According to ML-r²SCAN, rhombohedral La₂CuAl₃ (R3̄m) has a shear modulus of 39.7 GPa.

According to ML-r²SCAN, triclinic Ba₃Ca₃Tm₂Al₂Pt₆ (P1) has a shear modulus of 18.4 GPa.

At the ML-r²SCAN level, orthorhombic RbNiPuS₃ (Cmcm) shows a shear modulus of 20.8 GPa.

At the ML-r²SCAN level, monoclinic Y₂Sn₂Ge₃ (P2₁/m) shows a shear modulus of 39.1 GPa.

According to ML-r2SCAN+U, cubic MnV₃O₆ (Ia3̄) has a shear modulus of 78 GPa.

According to ML-r2SCAN+U, orthorhombic CuTi₂O₅ (Cmcm) has a shear modulus of 57 GPa.

At the ML-r2SCAN+U+rVV10 level, monoclinic BaCuIrO₅ (C2/c) shows a shear modulus of 41.2 GPa.

According to ML-r²SCAN, Sr13Ni3 (Amm2) has a shear modulus of 8.2 GPa.